Rough figures, taken from calculations and perturbed at random.

Property: E_b (isolated defects minus complex) for Ta_Hf• + Y_Zr× -> (Ta_Hf-Y_Zr)•; system: an yttrium–tantalum defect pair (Y_Zr–Ta_Hf) in HfZrO₄ (hafnium zirconate) (Pc, an ordered alloy); approximate HSE06 hybrid DFT value: about -0.05 eV.
Next is S_N at the In₀.₂₅Ga₀.₇₅N/GaN(0001) interface (2.85×10¹⁴ per cm²), where approximate HSE06 hybrid DFT puts the dopant energy at the interface relative to that in bulk In₀.₂₅Ga₀.₇₅N at -0.2 eV.
When a Mo₃Ge (111)/W₂C (101) stack is treated with approximate r2SCAN+rVV10, the work per unit area to separate the interface into two free surfaces is about 4.79 J m-2.
Next is C on Si's site next to interstitial C in diamond cubic Si (Fd-3m), where approximate HSE06 hybrid DFT puts the E_b (isolated defects minus complex) for C_Si× + Cᵢ× -> (C_Si-Cᵢ)× at about 1.3 eV.
The approximate HSE06 hybrid DFT functional places the highest saddle-point energy for solute jumps for C migration by the vacancy mechanism in ZrO2 (P21/c, monoclinic, on O's site, paired with a vacancy of O, charge 0) at about 2.45 eV.
The entry for Si on Ga's site next to a vacancy of Ga in zinc-blende GaP (F-43m) (remark: Si_Ga–v_Ga can rearrange into a lower defect; v_Ga can rearrange into a lower defect) records the approximate HSE06 hybrid DFT E_b (isolated defects minus complex) for neutral defects as about 2.14 eV.
Based on approximate r2SCAN meta-GGA, the lowest energy found at a separation of 3.99 Å relative to the nearest-neighbor pair (charge state -2) for a nitrogen–aluminum defect pair (N_O–Al_Si) in zircon-type hafnium(IV) silicate is estimated at about -0.45 eV.
